Surrogate-model predictions

We ran ML-predicted HSE06 on the Al_Si-Au_Si complex in silicon and found that its fixed-charge binding energy (q = 0) is 1.14 eV.
We ran ML-HSE06 on Ti on Si's site next to interstitial Cr in beta-Si3N4 and found that its complex binding energy for total charge +2 is 0.52 eV.
When In on the Al site paired with Y on the Al site in α-Al2O3 is calculated with surrogate HSE06, the binding energy for In_Al(-2) + Y_Al(0) → In_Al–Y_Al(-2) is 0.54 eV.
We ran estimated HSE06 on Be substituting for In paired with an O interstitial in InGaZnO4 (P2/m) (an ordered alloy) and found that its binding energy in the neutral charge state is 1.34 eV.
We ran surrogate HSE06 on the Cl_C-Zn_C pair in 4H-SiC (P63mc) and found that its energy released by the reaction Cl_C(+3) + Zn_C(0) → Cl_C–Zn_C(+3) is 0.75 eV.